## Ca6Al6Cr3H2F4 in #191
ML-r²SCAN results
shear modulus of elasticity: 44.8 GPa